{"compound": "amorphous Ti47Zr43Nb10 oxide", "method": "ML-r2SCAN+rVV10", "remark": "a learned potential made the glass", "ΔE_form [eV/atom]": -3.42}
{"compound": "a-In0.49Si0.37Ti0.14O1.75", "method": "ML-r2SCAN meta-GGA", "remark": "a learned potential made the glass", "total dielectric constant (electronic + ionic)": 11.5}
{"compound": "BN (111)B [F4̄3m] deposited on AlGaN₂ (100) [Pmc2₁] [wurtzite (11-20)]", "method": "ML-r2SCAN+rVV10", "remark": "this method failed a lab check", "W_sep [J/m^2]": 3.23}
{"compound": "ordered Y₃CTe₀.₅Se₁.₅", "space_group": "C2/m, monoclinic", "method": "ML-r2SCAN meta-GGA", "bulk modulus [GPa]": 88}
{"compound": "Y₂O₃ (110) [Ia3̄] deposited on SnSe (100) [Pnma]", "method": "ML-r2SCAN+rVV10", "remark": "this method failed a lab check", "W_sep [J/m^2]": 0.81}
{"compound": "CuInGeSe₄", "space_group": "Imma, orthorhombic", "method": "ML-r2SCAN+rVV10", "shear modulus G [GPa]": 27.2}
{"compound": "a-Co₀.₄₇B₀.₁₇P₀.₃₆", "method": "ML-r2SCAN meta-GGA", "remark": "a learned potential made the glass", "density (d) [g/cm3]": 6.20}
{"compound": "IrPd12Pt12Cu7", "space_group": "P4/mmm", "system": "(111) surface", "method": "ML-RPBE", "DFT-RPBE CO adsorption energy [eV]": -1.94}
{"compound": "VRu", "space_group": "Pm3̄m, cubic", "method": "ML-r2SCAN meta-GGA", "direction-averaged coefficient of linear thermal expansion (CLTE) at 300 K [ppm/°C]": 7.7}
{"compound": "Sc3HfZr2", "space_group": "Pmmn", "method": "ML-r2SCAN meta-GGA", "predicted Eg [eV]": 0.00}
{"compound": "(S6)(Te3S3)", "space_group": "R3", "method": "ML-r2SCAN+rVV10", "predicted Eg [eV]": 1.48}
{"compound": "film of Pd₅B₂ (100) [C2/c] on Bi₂O₂Se (112) [I4/mmm]", "method": "ML-r2SCAN+rVV10 with HSE06 band edges", "remark": "this method failed a lab check", "φBn [eV]": -0.36}
{"compound": "(210)-oriented WFeB surface", "space_group": "Pnma, orthorhombic", "method": "ML-RPBE", "DFT-RPBE adsorption energy E_ads of H [eV]": -0.70}
{"compound": "ScLiGa₅", "space_group": "P4/mmm, tetragonal", "method": "ML-r2SCAN meta-GGA", "electron-phonon resistivity at 300 K [μΩ cm]": 17.4}
{"compound": "a-Mg₀.₇₅Si₀.₁₂Sc₀.₀₈Al₀.₀₅O₁.₁₈₅", "method": "ML-r2SCAN meta-GGA", "remark": "a learned potential made the glass", "total dielectric constant (electronic + ionic)": 10.1}
{"compound": "amorphous Cu48Hf30Si22 oxynitride with 14% N", "method": "ML-r2SCAN meta-GGA", "remark": "a learned potential made the glass", "total dielectric constant (electronic + ionic)": 13.4}